Estimated by a model fitted to DFT

1. film of cubic TiN(100) on tetragonal Ti₂N(110): ML-r2SCAN+rVV10 ideal work of separation 3.46 J/m2
2. film of trigonal BeF₂(101̄1) on cubic GaN(110): ML-r2SCAN+rVV10 ideal work of separation 1 J/m2
3. film of orthorhombic CaAg(001) on SiO₂(100) [P4₁2₁2]: ML-r2SCAN+rVV10 (remark: this method failed a lab check: work of separation) ideal work of separation 2.63 J/m2
4. film of MAX-phase Ti₂GaN(0001) on orthorhombic Ta₃N₅(023): ML-r2SCAN+rVV10 (remark: this method failed a lab check: work of separation) ideal work of separation 3.65 J/m2
5. film of orthorhombic Sc₂Se₃(001) on cubic BaF₂(110): ML-r2SCAN+rVV10 ideal work of separation 0.94 J/m2
6. Pmn21 WTe2(001) on I4/mcm Co2B(211): ML-r2SCAN+rVV10 ideal work of separation 1.26 J/m2
7. film of cubic HfW₂(100) on rhombohedral Sb(0001): ML-r2SCAN+rVV10 ideal work of separation 2.87 J/m2
8. film of cubic TiRu(110) on cubic Ba₃SnO(110): ML-r2SCAN+rVV10 ideal work of separation 1.57 J/m2